Surrogate-model predictions

1. 4H-silicon carbide, defect pair of a Cu interstitial and a H interstitial: ML-estimated HSE06 hybrid DFT (remark: shallow levels aren't counted) trap depth Ec − Et (0/+2) 2 eV
2. theta-alumina, defect pair of substitutional Nb on the Al site and a Cl interstitial: ML-predicted HSE06 hybrid DFT E_bind for (Nb_Al-Cl_i)′ from Nb_Al^{×} + Cl_i′ (energy released on pairing) 0.99 eV
3. baddeleyite-type hafnium oxide, defect pair of substitutional I on the O site and substitutional Sc on the Hf site: ML-predicted HSE06 hybrid DFT E_bind for (I_O-Sc_Hf)^{••••••} from I_O^{•••••} + Sc_Hf^{•} (energy released on pairing) 2.19 eV
4. wurtzite ZnO (P63mc), Ca on Zn's site next to O on Zn's site: surrogate HSE06 hybrid DFT E_bind for (Ca_Zn-O_Zn)^{×} from Ca_Zn^{×} + O_Zn^{×} (energy released on pairing) 0.8 eV
5. diamond cubic silicon, defect pair of a substitutional S impurity and a Mn interstitial: surrogate HSE06 hybrid DFT E_bind for (S_Si-Mn_i)^{×} from S_Si^{×} + Mn_i^{×} (energy released on pairing) 1.5 eV
6. tetragonal rutile tin dioxide, defect pair of substitutional F on the O site and substitutional Mg on the Sn site: ML-predicted HSE06 hybrid DFT (remark: shallow levels aren't counted) trap depth Ec − Et (-1/0) 1.94 eV
7. ordered Hf0.5Zr0.5O2 (Pc), defect pair of substitutional N on the O site and a Cu interstitial, ordered arrangement of the alloy atoms: estimated HSE06 hybrid DFT (remark: shallow levels aren't counted) trap depth Ec − Et (+2/+3) 4.1 eV
8. alpha-quartz SiO2 (P3221), Ca on Si's site next to Li on Si's site: surrogate HSE06 hybrid DFT E_bind for (Ca_Si-Li_Si)′′′ from Ca_Si′′ + Li_Si′ (energy released on pairing) 0.45 eV
9. zinc telluride (ZnTe) (F-43m), defect pair of substitutional Cd on the Zn site and a Cu interstitial: surrogate HSE06 hybrid DFT (remark: shallow levels aren't counted) trap level Et − Ev (-1/+1) 1.95 eV
10. monoclinic ZrO2 (P21/c), Ba on Zr's site next to Ta on Zr's site: estimated HSE06 hybrid DFT (remark: shallow levels aren't counted) trap level Et − Ev (-2/-1) 4.94 eV
11. wurtzite gallium nitride (P63mc), defect pair of substitutional As on the N site and a K interstitial: ML-HSE06 hybrid DFT E_bind for (As_N-K_i)^{••} from As_N^{•} + K_i^{•} (energy released on pairing) -0.16 eV
12. molybdenite (molybdenum disulfide) (P63/mmc), defect pair of substitutional C on the S site and a Be interstitial: ML-predicted HSE06 hybrid DFT E_bind for Fermi energy at mid-gap (energy released on pairing) 3.04 eV